These calculated values have been blurred a little, so none is exact.

At the approximate r²SCAN level, the metastable transition level above valence band (+1/0) for a complex of a Ga-for-Mg substitution and a Ti-for-Mg substitution (GaMg–TiMg) in MgO (Fm-3m, no. 225) is 4.18 eV.
According to approximate r²SCAN, the metastable transition level above valence band (-1/-2) for a complex of an Y-for-Zr substitution and a H interstitial (Y_Zr–H_i) in ZrHfO4 (Pc, no. 7, modeled as an ordered alloy) equals 1.8 eV.
If approximate HSE06 is used for a complex of a Mg-for-Zr substitution and a H interstitial (Mg_Zr–H_i) in monoclinic ZrO2 (remark: the host may rearrange around Mg_Zr–H_i(+1)), the resulting metastable transition level above valence band (+1/0) is 1.4 eV.
Based on approximate HSE06, the metastable transition level above valence band (0/-1) for a complex of an Al-for-Zr substitution and an Al-for-Zr substitution (AlZr–AlZr) in ZrHfO4 (Pc, no. 7, modeled as an ordered alloy) (remark: the host may rearrange around Al_Zr–Al_Zr(0)) is estimated at about 2.44 eV.
For Mg on Hf's site next to S on O's site in monoclinic HfO2 (P21/c), the metastable transition level above valence band (+3/+2) expected from approximate r²SCAN is 0.0 eV.
As for N on O's site in β-Ga2O3 (C2/m), the metastable transition level above valence band (+4/+3) with approximate r²SCAN comes out at -0.12 eV.
We report the approximate r²SCAN metastable transition level above valence band (+2/+1) for a complex of a F-for-S substitution and a H interstitial (F_S–H_i) in molybdenite (MoS2) (P6_3/mmc, no. 194) as -0.4 eV.
Note on a complex of an Al-for-Hf substitution and a La-for-Zr substitution (AlHf–LaZr) in ZrHfO4 (Pc, no. 7, modeled as an ordered alloy) (remark: Al_Hf–La_Zr can rearrange into a lower defect): metastable transition level above valence band (-1/-2) with approximate HSE06 is 1.49 eV.
Question: For Li on Zn's site next to Li on Zn's site in zinc-blende ZnSe (F-43m), what is the metastable transition level above valence band (0/-1) in approximate HSE06? Answer: about 0.56 eV.
The approximate r²SCAN functional places the metastable transition level above valence band (0/-1) for a complex of a N-for-O substitution and a missing Mg atom (NO–VMg) in periclase (MgO) (remark: N_O–v_Mg can rearrange into a lower defect) at about 0.42 eV.
The entry for Si on Al's site next to interstitial H in zinc-blende AlAs (F-43m) records the approximate HSE06 metastable transition level above valence band (+2/+1) as about 0.41 eV.
Approximate HSE06 puts the metastable transition level above valence band (+3/+2) for a complex of a N-for-O substitution and a missing O atom (NO–VO) in C-type Y2O3 at 1.3 eV.
Evaluating the metastable transition level above valence band (+6/+5) for C on O's site next to Ge on In's site in bixbyite In2O3 (Ia-3) (remark: the host may rearrange around C_O–Ge_In(+5); C_O–Ge_In(+5) may not be converged) with approximate HSE06 gives about 0.37 eV.
The approximate HSE06 prediction for the metastable transition level above valence band (0/-1) of a vacancy of O next to a vacancy of Si in ZrSiO4 (I41/amd) (remark: v_O–v_Si can rearrange into a lower defect) is about 2.31 eV.
